Approximate values from a learned model for possibly hypothetical materials.

crystal, space group, case, theory, remark, result
monoclinic NiAuTe4, #10, -, ML-r2SCAN+rVV10, -, volume 25.4 Å^3/atom
Cmce BaB2Se6(001) on F-43m BAs(110), -, -, ML-r2SCAN+rVV10 with HSE06 band edges, -, band offset CBM(BaB2Se6) − CBM(BAs) -0.12 eV
orthorhombic Pd5Pt, #65, -, ML-r2SCAN meta-GGA, -, C33 249 GPa
orthorhombic AsS, #60, nitrogen atom occupying a sulfur lattice site (NS), ML-HSE06 hybrid DFT, further charges may be stable, (0/−) thermodynamic transition level below the conduction band edge 1.09 eV